Surrogate-model predictions

ML-estimated HSE06 gives diffusion of interstitial Hf in zinc-blende CdTe [F-43m] (4+ charge state) a migration barrier of 1.47 eV.

surrogate HSE06 predicts that the $\mathrm{Ba_{Zr}}$–$\mathrm{Sr_{Zr}}$ pair in monoclinic ZrO$_2$ [P2$_1$/c] has a binding energy of the complex (neutral pair from neutral constituents, positive if bound) of 1.54 eV.

ML-HSE06 gives the $\mathrm{B_{In}}$–$\mathrm{C_{i}}$ pair in zinc-blende InP (remark: shallow levels aren't counted) a transition level ε(+2/+1) measured from the VBM of 0.65 eV.

ML-predicted HSE06 predicts that the $\mathrm{B_{Ga}}$–$\mathrm{V_{In}}$ pair in InGaZnO$_4$ [P2/m] (long-range-ordered alloy) (remark: shallow levels aren't counted) has a transition level ε(0/−2) measured from the VBM of 1.36 eV.

ML-predicted HSE06 predicts that the $\mathrm{Be_{Ga}}$–$\mathrm{Te_{N}}$ pair in wurtzite GaN (remark: shallow levels aren't counted) has a transition level ε(+2/+1) measured from the VBM of 0.41 eV.

ML-predicted r2SCAN gives C-vacancy-assisted migration of C-site Ca in 4H-SiC [P6$_3$mc] (4- charge state) a migration barrier of 4.23 eV.

surrogate HSE06 predicts that As on W's site next to Ga on W's site in 2H-WS2 [P63/mmc] has a binding energy of the complex (($\mathrm{As_{W}}$–$\mathrm{Ga_{W}}$) (q = -1) from $\mathrm{As_{W}}$ (q = 0) + $\mathrm{Ga_{W}}$ (q = -1), positive if bound) of 0.09 eV.

estimated HSE06 predicts that the $\mathrm{Ge_{Al}}$–$\mathrm{Nb_{Al}}$ pair in 2H-AlN (remark: shallow levels aren't counted) has a transition level ε(+1/0) measured from the VBM of 4.3 eV.

ML-HSE06 predicts that the $\mathrm{Cl_{S}}$–$\mathrm{Fe_{i}}$ pair in zinc-blende ZnS has a binding energy of the complex (Fermi energy at the conduction band edge, positive if bound) of 0.15 eV.

estimated HSE06 gives interstitial Cr next to interstitial Na in diamond cubic Si [Fd-3m] a binding energy of the complex (($\mathrm{Cr_{i}}$–$\mathrm{Na_{i}}$) (q = +2) from $\mathrm{Cr_{i}}$ (q = +1) + $\mathrm{Na_{i}}$ (q = +1), positive if bound) of -0.18 eV.

surrogate HSE06 gives the $\mathrm{Zn_{Ge}}$–$\mathrm{Zn_{Ge}}$ pair in diamond-cubic Ge [Fd-3m] a binding energy of the complex (Fermi energy at the conduction band edge, positive if bound) of -1.45 eV.

ML-estimated HSE06 predicts that the $\mathrm{B_{Hf}}$–$\mathrm{F_{i}}$ pair in m-HfO$_2$ has a binding energy of the complex (Fermi level at the host's own trapped hole's level, positive if bound) of 0.71 eV.